Estimated by a model fitted to DFT

- Pm-3m FeNi3(111) deposited on R-3m KNdTe2(10-11): ML-estimated r2SCAN+rVV10 (remark: this method failed a lab check: work of separation) work of separation 1.12 J/m²
- Fd-3m LiGa(110) deposited on Fd-3m La2Zr2O7(110): ML-estimated r2SCAN+rVV10 (remark: this method failed a lab check: work of separation) work of separation 0.8 J/m²
- Fm-3m Au(110) deposited on Pm-3m ZrRh3(110): ML-estimated r2SCAN+rVV10 work of separation 4.24 J/m²
- AgMg(110)/CoO-terminated PtCoO2(01−11) (delafossite type) interface: ML-estimated r2SCAN+rVV10 (remark: this method has passed no lab check, and failed one on pairs that react) work of separation 2.31 J/m²
- P21/m NbSe3(001) on R-3m Ba2NF(0001): ML-estimated r2SCAN+rVV10 (remark: this method failed a lab check: work of separation) work of separation 0.62 J/m²
- P4/mmm CoPt(001) deposited on R-3c NdAlO3(01-12): ML-estimated r2SCAN+rVV10 (remark: this method failed a lab check: work of separation) work of separation 2.06 J/m²
- I4_1md NbAs(103) deposited on P6/mmm ScB2(11-20): ML-estimated r2SCAN+rVV10 work of separation 2.57 J/m²
- Fd-3m Mg2GeO4(110) deposited on P4_2/mnm SnO2(100): ML-estimated r2SCAN+rVV10 work of separation 1.75 J/m²
- Pnma Cr3C(001) deposited on P4_2/mnm RuO2(101): ML-estimated r2SCAN+rVV10 work of separation 5.24 J/m²
- P-6m2 MoP(10-10) deposited on Pnnm PtO2(110): ML-estimated r2SCAN+rVV10 (remark: this method failed a lab check: work of separation) work of separation 3.1 J/m²
- Pm-3n Cr3Si(111) deposited on Fm-3m PmPo(100): ML-estimated r2SCAN+rVV10 work of separation 2.34 J/m²
- Im-3m Li(100) deposited on I4/m Zr5Te4(110): ML-estimated r2SCAN+rVV10 work of separation 1.02 J/m²